Values estimated by a neural network for known or invented materials (not calculations)

When the (111) surface of ordered Ga0.6Al0.4N (P21) is calculated with ML-r2SCAN, the ionization potential (IP) is 5.82 eV.
When Cu14NiO16 (P-1) is calculated with ML-r2SCAN+U+rVV10, the heat of formation is -0.75 eV/atom.
When As1 C31 N32 (Imm2) is calculated with ML-DD-RSH-CAM with spin-orbit coupling, the estimated electronic band gap is 2.54 eV.
When O16 Ru5 Ti2 (Imm2) is calculated with ML-r2SCAN, the elastic shear modulus is 91 GPa.
We ran ML-r2SCAN+rVV10 on rhombohedral NiBr2(0001) on top of hexagonal BeO(10-10) (remark: this method failed a lab check) and found that its interface separation energy is 0.29 J/m².
We ran ML-r2SCAN on the (001) surface of Ca4IrAlSi2 (I4/mcm) and found that its E_vac − EF is 2.91 eV.
We ran ML-r2SCAN on Ga3 Ge1 V4 (P4/mmm) and found that its estimated electronic band gap is 0.00 eV.
When scandium-nitrogen-hydrogen glass (26 at.% Sc, 52 at.% N and 22 at.% H, 2.261 g/cm3) is calculated with ML-r2SCAN+rVV10 (remark: a learned potential made the glass), the formation energy E_f is -1.31 eV/atom.